Surrogate-model predictions

| Formula | Method | Remark | Work of separation [J/m²] |
|---|---|---|---|
| P6/mmm TaB2(10-11) on Pnma TaVO5(100) | estimated r2SCAN+rVV10 | this method failed a lab check: work of separation | 0.66 |
| R-3m PtCoO2(0001)/Pm-3m Pd3Sn(111) stack | estimated r2SCAN+rVV10 | - | 4.66 |
| P4_2/mnm MoO2(100)/P6_222 NbGe2(10-11) stack | estimated r2SCAN+rVV10 | - | 1.55 |
| Fm-3m NbN(100)/I4/mcm Ni2B(101) stack | estimated r2SCAN+rVV10 | - | 3.23 |
| P4/mmm TiAl(110)/Pm-3m TaIr3(100) stack | estimated r2SCAN+rVV10 | - | 6.56 |
| Pm-3m BaMoO3(110) on Pm-3m KMgF3(100) | estimated r2SCAN+rVV10 | this method failed a lab check: work of separation | 0.99 |
| Fm-3m RbH(110)/Fm-3m MgO(100) stack | estimated r2SCAN+rVV10 | - | 0.42 |
| F-43m GaSb(110)/Cmcm SnSe(010) stack | estimated r2SCAN+rVV10 | - | 0.32 |
| Fm-3m ScB12(100)/Cmce Bi2TeO6(010) stack | estimated r2SCAN+rVV10 | this method failed a lab check: work of separation | 2.79 |
| P4/nmm LaOCl(001) on F-43m ZnS(110) | estimated r2SCAN+rVV10 | - | 0.22 |
| I4/mmm Pt2Si(112) on Pnma Co2Si(101) | estimated r2SCAN+rVV10 | - | 3.64 |
| P-62m TaN(10-10)/P4_2/ncm AuBr(001) stack | estimated r2SCAN+rVV10 | this method failed a lab check: work of separation | 1.39 |
| R-3m LiPb(01-12)/Fm-3m CoSi2(110) stack | estimated r2SCAN+rVV10 | - | 1.62 |
| Fm-3m Cu(110) on Pm-3m Ni3Si(100) | estimated r2SCAN+rVV10 | - | 4.25 |
| Pm-3n Nb3Sn(110) on P63/mmc Ti2AlC(0001) | estimated r2SCAN+rVV10 | - | 4.03 |
| P4/mmm PdHg(101) on P6/mmm YCu5(0001) | estimated r2SCAN+rVV10 | - | 3 |
| R-3m PtTe(0001)/I4_1/amd BaCu2O2(100) stack | estimated r2SCAN+rVV10 | this method failed a lab check: work of separation | 0.73 |
| C2/m TaSb2(20-1)/Pnma TiSi(110) stack | estimated r2SCAN+rVV10 | - | 1.67 |
| Fe(110) on PtSi(210) (MnP structure) | estimated r2SCAN+rVV10 | this method has passed no lab check, and failed one on pairs that react | 3.08 |
| I4/mcm Fe2B(101)/P4/mmm MnIr(112) stack | estimated r2SCAN+rVV10 | - | 4.12 |
| P4/mmm TiAl(101)/P4/mmm TaRu(101) stack | estimated r2SCAN+rVV10 | - | 4.18 |
| P63/mmc Ru(0001) on P63mc InN(0001)B | estimated r2SCAN+rVV10 | this method failed a lab check: work of separation | 3.38 |
| C2/m CuAl(10-1) on P-3m1 TiSe2(0001) | estimated r2SCAN+rVV10 | - | 0.93 |
| P6_3/mmc Be(0001)/Pm-3m TmIn3(100) stack | estimated r2SCAN+rVV10 | - | 2.17 |
| P4/nmm LaCuOS(001) on Pa-3 SrN2O6(100) | estimated r2SCAN+rVV10 | - | 0.48 |
| Fd-3m LaRu2(100)/Pm-3m Ti3AlC(100) stack | estimated r2SCAN+rVV10 | - | 3.67 |
| R-3m PtTe(0001)/Fm-3m Pt(110) stack | estimated r2SCAN+rVV10 | - | 2.22 |
| Fd-3m HfW2(111) on P4/mcc NbTe4(111) | estimated r2SCAN+rVV10 | - | 3.5 |
| I4/mcm Ta2Ni(101)/Fm-3m Pt(111) stack | estimated r2SCAN+rVV10 | - | 5.87 |
| Fd-3m LiZn(111) on Fm-3m BaF2(111) | estimated r2SCAN+rVV10 | this method failed a lab check: work of separation | 0.99 |
| P-6m2 NbN(10-10)/Pm-3m HoHg(110) stack | estimated r2SCAN+rVV10 | - | 2.58 |
| Pm-3m FeNi3(100)/Cmcm YGe3(010) stack | estimated r2SCAN+rVV10 | - | 4.14 |